Rough figures, taken from calculations and perturbed at random

Q: What does approximate HSE06 give for one Ti atom in place of a host Si atom and Si occupying one N site side by side in β-Si3N4?
A: The binding energy (positive if they attract) (between neutral defects) is 1.32 eV.

Task: estimate the approximate HSE06 result for a vacant Zn site next to a vacancy on the Zn site in ZnTe (F-43m) (remark: v_Zn–v_Zn can rearrange into a lower defect).
Answer: complex binding energy for total charge -2 0.18 eV

Task: estimate the approximate HSE06 result for a complex of Al substituting for Si and N substituting for O in HfSiO4 (I41/amd).
Answer: defect-pair binding energy for Al_Si(-1) + N_O(+4) → Al_Si–N_O(+3) 4.31 eV

Task: estimate the approximate HSE06 result for the N_O-V_O complex in α-quartz SiO2 (remark: N_O–v_O(+2) has rearranged away from the named sites).
Answer: binding energy (positive if they attract) (N_O(0) + v_O(+2) → N_O–v_O(+2)) 1.22 eV

Task: estimate the approximate HSE06 result for Zr on the Al sublattice immediately neighbouring the C-on-Al substitution in alpha-Al2O3 (R-3c).
Answer: binding energy (positive if they attract) (Fermi level at mid-gap) 0.9 eV

Task: estimate the approximate HSE06 result for Si replacing an As atom next to Si replacing an As atom in zinc-blende GaAs (F-43m).
Answer: energy released by the reaction Si_As(-1) + Si_As(-1) + h⁺ → Si_As–Si_As(-1) -0.12 eV

Q: What does approximate HSE06 give for a nearest-neighbor pair of phosphorus in place of one nitrogen atom and carbon substituting for gallium in wurtzite GaN (P63mc) (remark: C_Ga–P_N(+1) can rearrange into a lower defect; C_Ga–P_N can rearrange into a lower defect)?
A: The binding energy (positive if they attract) (between neutral defects) is 1.9 eV.

Q: What does approximate HSE06 give for the B_C-Mg_Si pair in 4H-SiC (remark: B_C–Mg_Si can rearrange into a lower defect)?
A: The stabilization energy of the pair in B_C(-1) + Mg_Si(0) → B_C–Mg_Si(-1) is 1.78 eV.

Task: estimate the approximate HSE06 result for the Al_Zr-Ga_Hf pair in HfZrO4 (Pc) (an ordered alloy) (remark: the host may rearrange around Al_Zr–Ga_Hf(+1); the host may rearrange around Ga_Hf(+1)).
Answer: energy lowering upon pairing, Al_Zr(0) + Ga_Hf(+1) → Al_Zr–Ga_Hf(+1) 1.4 eV

Q: What does approximate HSE06 give for one Si atom in place of a host Ga atom directly beside Te substituting for As in CuAu-I ordered InGaAs2 (P-4m2) (an ordered alloy)?
A: The binding energy with the Fermi level at the conduction band's bottom is -0.49 eV.

Q: What does approximate HSE06 give for the Cl interstitial and the Se-on-Si substitution side by side in silicon?
A: The charge-conserving binding energy for Se_Si(0) + Cl_i(0) → Se_Si–Cl_i(0) is 1.8 eV.

Q: What does approximate HSE06 give for the Ba_Hf-F_O pair in baddeleyite-type HfO2 (remark: the host may rearrange around Ba_Hf–F_O(+1); the host may rearrange around Ba_Hf(0))?
A: The stabilization energy of the pair in Ba_Hf(0) + F_O(+1) → Ba_Hf–F_O(+1) is 0.62 eV.

Q: What does approximate HSE06 give for an interstitial O atom with Sn on the Ge sublattice as its nearest neighbour in germanium?
A: The binding energy (positive if they attract) (Sn_Ge(0) + O_i(0) → Sn_Ge–O_i(0)) is -0.22 eV.

Q: What does approximate HSE06 give for carbon replacing a sulfur atom paired with a selenium atom occupying a sulfur site in bulk 2H-MoS2 (remark: C_S–Se_S(-1) has its parts in two layers)?
A: The complex binding energy, C_S(-1) + Se_S(0) → C_S–Se_S(-1) is 0.35 eV.

Q: What does approximate HSE06 give for a vacant Cu site paired with an empty O lattice site at nearest-neighbour distance in cuprite Cu2O?
A: The binding energy (positive if they attract) (v_Cu(-1) + v_O(0) → v_Cu–v_O(-1)) is -0.23 eV.

Q: What does approximate HSE06 give for substitutional Sn on the Ge site as a nearest neighbour of a vacancy on the Ge sublattice in zinc-blende SiGe (an ordered alloy) (remark: Sn_Ge–v_Ge(-2) can rearrange into a lower defect; Sn_Ge(0) can rearrange into a lower defect; v_Ge(-3) can rearrange into a lower defect)?
A: The binding energy (positive if they attract) (Fermi level at the conduction band's bottom) is 0.52 eV.

Q: What does approximate HSE06 give for Nb on the W sublattice as a nearest neighbour of the V_S defect in bulk 2H-WS2?
A: The stabilization energy of the pair in Nb_W(-1) + v_S(0) → Nb_W–v_S(-1) is -0.18 eV.

Task: estimate the approximate HSE06 result for substitutional P on the In sublattice next to a V_In vacancy in zinc-blende InP (remark: P_In–v_In can rearrange into a lower defect; v_In can rearrange into a lower defect).
Answer: binding energy of the complex formed via P_In(+2) + v_In(-3) → P_In–v_In(-1) 2.67 eV

Task: estimate the approximate HSE06 result for the Si_Zr-V_O complex in monoclinic ZrO2 (P21/c).
Answer: fixed-charge binding energy (q = 0) 0.71 eV

Task: estimate the approximate HSE06 result for a complex of the Cl-on-Se substitution and In on the Zn sublattice at nearest-neighbour separation in zinc-blende ZnSe.
Answer: pair binding energy (Cl_Se(+1) + In_Zn(+1) → Cl_Se–In_Zn(+2)) -0.56 eV

Q: What does approximate HSE06 give for F on O's site next to Hf on Ge's site in quartz-type GeO2?
A: The binding energy of the neutral pair is 0.54 eV.

Q: What does approximate HSE06 give for the V_Be-V_Be pair in wurtzite BeO (remark: v_Be–v_Be can rearrange into a lower defect)?
A: The binding energy with pair and constituents neutral is 1.32 eV.

Task: estimate the approximate HSE06 result for N replacing an O atom next to interstitial F in InGaZnO4 (P2/m) (an ordered alloy) (remark: N_O–F_i(0) can rearrange into a lower defect; the host may rearrange around N_O–F_i(0); N_O–F_i can rearrange into a lower defect; F_i can rearrange into a lower defect).
Answer: binding energy (positive if they attract) (N_O(0) + F_i(0) → N_O–F_i(0)) 1.61 eV

Task: estimate the approximate HSE06 result for one N atom in place of a host O atom as a nearest neighbour of the Al_La substitutional defect in hexagonal La2O3.
Answer: complex binding energy for total charge -1 0.38 eV

Task: estimate the approximate HSE06 result for a complex of one Ga atom in place of a host Sn atom and substitutional Ga on the Sn site at nearest-neighbour separation in litharge-type SnO.
Answer: pair binding energy at total charge 0 0.66 eV

Task: estimate the approximate HSE06 result for Hf replacing a Ga atom paired with N on the O site in β-Ga2O3 (C2/m).
Answer: binding energy (positive if they attract) (Hf_Ga(+1) + N_O(+2) → Hf_Ga–N_O(+3)) -1.01 eV

Task: estimate the approximate HSE06 result for a nearest-neighbor pair of a vacancy on the Zn site and a vacancy on the O site in B4 ZnO.
Answer: binding energy (positive if they attract) (v_O(+2) + v_Zn(-1) → v_O–v_Zn(+1)) 2.25 eV

Task: estimate the approximate HSE06 result for the 1NN complex of one H atom in an interstitial position with Si occupying one C site in diamond.
Answer: binding energy for Si_C(0) + H_i(+1) → Si_C–H_i(+1) 0.38 eV

Task: estimate the approximate HSE06 result for Be on Al's site next to O on As's site in zinc-blende AlAs.
Answer: fixed-charge binding energy for Be_Al(-1) + O_As(+1) → Be_Al–O_As(0) 1.02 eV